ML-HSE06 with spin–orbit coupling predicts that In0.375Ga0.625As0.375P0.625/GaAs0.8125Sb0.1875 on GaAs(110) (remark: this method failed a lab check) has a conduction band offset (GaAs$_{0.8125}$Sb$_{0.1875}$ relative to In$_{0.375}$Ga$_{0.625}$As$_{0.375}$P$_{0.625}$) of -0.01 eV. ML-r2SCAN+rVV10 gives the CoRh$_{2}$S$_{4}$(110) surface (space group Fd$\bar{3}$m, No. 227) a γ$_{surf}$ of 1.41 J m-2. ML-r2SCAN+rVV10 predicts that As$_{3}$KNa$_{3}$SbTh$_{2}$ (space group Imm2, No. 44) has a direction-averaged phonon thermal conductivity of the isotopically pure crystal at 300 K from the Boltzmann transport equation with r2SCAN of 2.27 W m-1 K-1. ML-r2SCAN meta-GGA gives Al$_{6}$Cu$_{2}$Lu$_{2}$O$_{19}$ (space group P1, No. 1) a static dielectric constant of 15.1. ML-r2SCAN meta-GGA predicts that Ge$_{0.16}$Si$_{0.37}$Te$_{0.03}$Se$_{0.44}$ glass (remark: a learned potential made the glass) has a static dielectric constant of 10.5. ML-r2SCAN+rVV10 gives Fm$\bar{3}$m NaF(100)/P6$_{3}$/mmc Ru(10$\bar{1}$0), lattice match 3 (remark: this method failed a lab check) an ideal work of separation (W$_{sep}$) of 0.66 J m-2. ML-r2SCAN meta-GGA predicts that Ge$_{3}$IrLa$_{2}$ (space group Cm, No. 8) has a free-carrier plasma frequency of 2.86 eV. ML-r2SCAN+rVV10 with HSE06 band edges gives Fd$\bar{3}$m MgRh$_{2}$O$_{4}$(110) with an I4$_{1}$/amd YSi$_{2}$(001) overlayer (remark: this method failed a lab check) a φ$_{Bn}$ of 1.48 eV. ML-r2SCAN+rVV10 predicts that a neutral chlorine monovacancy in AgCl$_{4}$Sb (space group P$\bar{6}$2m, No. 189) (in the chlorine-rich limit) has a formation energy of 2.30 eV. ML-r2SCANh predicts that As$_{3}$CdHgPSi$_{2}$ (space group P1, No. 1) has a formation energy of -0.16 eV atom⁻¹. ML-r2SCAN+rVV10 predicts that a bilayer of SbBr$_{2}$ (remark: this method failed a lab check) has a work of adhesion (W$_{ad}$) of 0.198 J m-2. ML-r2SCAN+U predicts that Bi2Mg8O11 (space group P21) has a predicted electronic band gap of 1.79 eV. ML-r2SCAN+rVV10 predicts that Ti$_{0.13}$Te$_{0.21}$Se$_{0.66}$ glass (remark: a learned potential made the glass) has a Young's modulus of elasticity of 18.7 GPa. ML-HSE06 hybrid DFT gives a zinc-for-indium substitution in In$_{2}$O$_{3}$ (diindium trioxide) (space group Ia$\bar{3}$, No. 206) (remark: further charges may be stable) a trap level E$_{t}$ − E$_{v}$ (0/−1) of 0.85 eV. ML-r2SCAN meta-GGA predicts that ThSCl (space group F-43m) has a predicted electronic band gap of 0.00 eV. ML-HSE06 with spin–orbit coupling predicts that the Al$_{0.0625}$Ga$_{0.9375}$As$_{0.25}$P$_{0.75}$/GaAs heterojunction (substrate: GaP(001)) (remark: this method failed a lab check) has a valence band offset (Al$_{0.0625}$Ga$_{0.9375}$As$_{0.25}$P$_{0.75}$ relative to GaAs) of -0.54 eV. ML-HSE06 with spin–orbit coupling gives the Zn$_{0.3125}$Cd$_{0.125}$Mg$_{0.5625}$S$_{0.4375}$Se$_{0.5625}$/Zn$_{0.3125}$Hg$_{0.6875}$Te heterojunction (substrate: MgSe$_{0.5}$Te$_{0.5}$(001)) (remark: this method failed a lab check) a valence band offset (Zn$_{0.3125}$Cd$_{0.125}$Mg$_{0.5625}$S$_{0.4375}$Se$_{0.5625}$ relative to Hg$_{0.6875}$Zn$_{0.3125}$Te) of -1.50 eV. ML-r2SCAN+rVV10 gives Ag$_{4}$C$_{6}$HgSSr$_{2}$ (space group Pbcm, No. 57) a CBM effective mass of 0.42 m0. ML-r2SCAN with HSE06 band edges gives a tin-on-aluminum antisite in AlS$_{3}$SnTl (space group P2$_{1}$/m, No. 11) (Δμ at the growth limit of lowest defect ΔH$_{f}$) (remark: further charges may be stable) a formation energy with the Fermi level at midgap of 0.61 eV. ML-r2SCAN+rVV10 with HSE06 band edges gives Tl(0001) on Si2N2O(010) (sinoite structure) a φ$_{Bn}$ of 4.14 eV. an ML model of a dielectric-dependent hybrid with spin–orbit coupling predicts that BiGa0.75Sc0.25O3/NaTa0.75Nb0.25O3 on AgSbO3(001) (remark: this method failed a lab check) has a valence band offset (BiGa$_{0.75}$Sc$_{0.25}$O$_{3}$ relative to NaTa$_{0.75}$Nb$_{0.25}$O$_{3}$) of 1.06 eV. ML-r2SCAN+rVV10 with HSE06 band edges predicts that Fm$\bar{3}$m K$_{2}$Se(110)/P4$_{2}$/mnm ZnF$_{2}$(100) has a valence band offset (K$_{2}$Se relative to ZnF$_{2}$) of 3.38 eV. ML-r2SCAN+rVV10 predicts that AgCaGaSe$_{3}$ (space group C222$_{1}$, No. 20) has a shear modulus of 17.0 GPa. ML-r2SCAN meta-GGA gives one sodium and one titanium atom with their lattice sites swapped in Na$_{7}$O$_{26}$Ti$_{13}$ (space group P$\bar{1}$, No. 2) (charge: 0) an antisite pair formation energy (nearby sites) of 1.68 eV.